Learned estimates of DFT results for known or invented materials

| compound | symmetry | theory | ΔE to next CB [eV] |
|---|---|---|---|
| C17H13FY2OS | P-1 | ML-r2SCAN+rVV10 | 0.09 |
| ZnCaS2 | R-3m | ML-r²SCAN | 1.36 |